Estimates for ideal, clean interfaces

At the estimated r2SCAN+rVV10 level, Pm-3m LaPb3(100) on P63/mmc Tl(0001) shows a work of separation of 1.1 J/m².